Estimates for ideal, clean interfaces

## face-centered cubic Pt (100)/rhombohedral ZnPdF$_{6}$ (01$\bar{1}$2) stack
ML-predicted r2SCAN+rVV10 results
remark: this method failed a lab check: work of separation
work of separation: 1.02 J m⁻²

## cubic ZrC (100)/tetragonal Sr$_{3}$Ti$_{2}$O$_{7}$ (001) stack
ML-predicted r2SCAN+rVV10 results
remark: this method failed a lab check: work of separation
work of separation: 0.82 J m⁻²

## AlB2-type YbSi$_{2}$ (11$\bar{2}$0)/hexagonal MgB$_{2}$ (10$\bar{1}$1) stack
ML-predicted r2SCAN+rVV10 results
work of separation: 1.96 J m⁻²

## P42/mnm NiF2(110) on Fm-3m KBr(110)
ML-predicted r2SCAN+rVV10 results
work of separation: 0.66 J m⁻²

## trigonal NiTe$_{2}$ (0001)/orthorhombic Hf$_{3}$AlN (001) stack
ML-predicted r2SCAN+rVV10 results
work of separation: 2.09 J m⁻²

## P63/mmc Ti(0001) on Cmcm ZrGe2(001)
ML-predicted r2SCAN+rVV10 results
work of separation: 3.68 J m⁻²

## orthorhombic Ag$_{3}$Sn (021)/FeB-type TiB (001) stack
ML-predicted r2SCAN+rVV10 results
work of separation: 2.55 J m⁻²

## Fm-3m Ni(110) on P42/mnm TaO2(100)
ML-predicted r2SCAN+rVV10 results
work of separation: 2.04 J m⁻²

## trigonal NiTe$_{2}$ (0001)/rhombohedral LiPb (11$\bar{2}$0) stack
ML-predicted r2SCAN+rVV10 results
work of separation: 0.77 J m⁻²

## hexagonal WS$_{2}$ (0001)/tetragonal SrCu$_{2}$O$_{2}$ (100) stack
ML-predicted r2SCAN+rVV10 results
work of separation: 0.66 J m⁻²

## P4/mmm TaRu(111) on P63mc CdS(10-10)
ML-predicted r2SCAN+rVV10 results
remark: this method failed a lab check: work of separation
work of separation: 2.03 J m⁻²

## monoclinic NbAs$_{2}$ (20$\bar{1}$)/rhombohedral AgInO$_{2}$ (01$\bar{1}$2) stack
ML-predicted r2SCAN+rVV10 results
remark: this method failed a lab check: work of separation
work of separation: 1.51 J m⁻²

## P63/mmc AgAlO2(10-10) on Ima2 Ba2In2O5(100)
ML-predicted r2SCAN+rVV10 results
work of separation: 1.31 J m⁻²

## Ga(010) on B-ended MgB2(10−14) (aluminium diboride structure)
ML-predicted r2SCAN+rVV10 results
remark: this method has passed no lab check, and failed one on pairs that react
work of separation: 1.76 J m⁻²

## cubic GaP (110)/cubic C (100) stack
ML-predicted r2SCAN+rVV10 results
work of separation: 3.61 J m⁻²

## cubic ZrRu (111)/cubic AuZn (110) stack
ML-predicted r2SCAN+rVV10 results
work of separation: 3.6 J m⁻²